Estimates from a network trained on simulations for known or invented materials (not calculations)

We ran ML-r²SCAN+rVV10 on triclinic C16H16O4N (space group P-1, triclinic) and found that its energy of cohesion is 5.02 eV atom⁻¹.